formula  symmetry  case  theory  remark  result
amorphous N-Ta (7 at.% Ta, balance N)  -  -  ML-r2SCAN  a learned potential made the glass  dens. 4.34 g/cm3
rhombohedral Nb2Cr3Re  R-3m, No. 166  (01-15) surface  ML-LDA  -  E_vac − EF 4.50 eV
β-Mo2N (100)/orthorhombic MgSiN2 (010) contact  -  -  ML-r2SCAN+rVV10 with HSE06 band edges  this method failed a lab check  electron injection barrier 2.82 eV
orthorhombic K4Sc17Au9Se21  P222, No. 16  (101) surface  ML-r2SCAN+D4  -  E_vac − EF 3.58 eV